Approximate values: calculated results with some random noise added.

We consider F on O's site next to a vacancy of Zr in monoclinic ZrO2 (P21/c) (remark: F_O–v_Zr can rearrange into a lower defect), for which the approximate r2SCAN lowest energy found at a separation of 3.96 Å relative to the nearest-neighbor pair (charge state -3) is 1.0 eV.
Evaluating the association energy for Cl_S^{+} + Va_Mo^{-} ⇌ (Cl_S-Va_Mo)^{0} (energy released on pairing) for substitutional Cl on the S site complexed with a vacant Mo site in 2H-molybdenum(IV) sulfide (P63/mmc, #194) with approximate r2SCAN gives about 1.58 eV.
Applied to substitutional As complexed with substitutional As in α-germanium, approximate r2SCAN gives the lowest energy found at a separation of 4.01 Å relative to the nearest-neighbor pair (charge state +2) as about -0.26 eV.
In the approximate r2SCAN description of interstitial H (H_i) diffusion in cuprite dicopper oxide (charge state +1), the three-dimensional migration energy is about 0.2 eV.
If approximate HSE06+SOC is used for the InxAl1−xP (x = 0.625)/InP heterojunction on a (001) InP substrate, the resulting CBO (InP − In0.625Al0.375P) is -0.43 eV.
In approximate r2SCAN, the energy on the Ge site in the first atomic layer of Si0.5Ge0.5 relative to the main interface site associated with Mg in place of Ge or Si at the interface of Si0.5Ge0.5 on Si(110) (1.19×10¹⁴ per cm²) (remark: another sort of site lies lower; the alloy is an ordered stand-in) is 0.1 eV.
Turning to an amorphous Ti0.50Ge0.50 contact on Ge (sample 1) with Sb at void site 1 of the film, next to 3 Ti and 5 Ge atoms, the approximate HSE06+SOC change in n-type Schottky barrier height amounts to about 0.10 eV.
The entry for a LiPb(01-12) contact to ScNiSb(110) (remark: this method failed a lab check: a barrier's change between two metals on one substrate) records the approximate r2SCAN+rVV10 with HSE06 band edges p-type Schottky barrier height as 0.4 eV.
